Neither calculated nor measured, every value below is a machine-learned model's estimate of what the named method would find. Some random noise has been added.

Modelling the Pd_i defect bound to a dopant-vacancy complex of composition S3V in Ge (Fd-3m) with estimated HSE06, one finds that the capture energy (drop in energy on adding one neutral interstitial to the neutral cluster) is about 1.77 eV.
For a complex of the Ag-on-Ge substitution and one Cr atom in an interstitial position at nearest-neighbour separation in SiGe, ordered as zinc blende (the real alloy is random), the pairing energy (isolated neutral defects minus neutral pair, positive if bound) expected from estimated HSE06 is about 1.95 eV.
The value we adopt for the estimated HSE06 trap binding energy (last interstitial only, all species neutral, positive if trapped) of an interstitial S atom held at a single In2V defect in germanium is about 3.7 eV.
If estimated HSE06 is used for a single Nb interstitial and a single Mg atom replacing Ge on neighbouring sites in SiGe, the resulting neutral-pair binding energy (positive when the pair is more stable than its separate neutral parts) is about 2.10 eV.
The estimated HSE06 binding energy (neutral pair relative to its separate neutral parts, positive if bound) for a complex of the Fe interstitial and a single Cr atom replacing Si at nearest-neighbour separation in Si is 2.4 eV.
In estimated HSE06, the trapping energy (energy released when the neutral cluster binds one more neutral interstitial) associated with Si containing the Al interstitial attached to a vacant site bordered by two Al in substitutional positions is 3.4 eV.
We consider the Ru-on-Ge substitution and Br substituting for Si on neighbouring sites in SiGe, for which the estimated HSE06 association energy (energy released on pairing, with all species neutral) is 1.9 eV.
Entry for the nearest-neighbour pair of substitutional Zr on the Ge site and Hf occupying one Ge site in Ge: estimated HSE06 neutral-pair binding energy (positive when the pair is more stable than its separate neutral parts) = about 1.9 eV.
Entry for interstitial Ni attached to the In2V complex in silicon: estimated HSE06 interstitial detachment energy (cost of moving the added interstitial far from the cluster, all species neutral) = about 1.8 eV.
System: interstitial H with interstitial Cu as its nearest neighbour in silicon; functional: estimated HSE06; binding energy (neutral pair relative to its separate neutral parts, positive if bound): 0.68 eV.
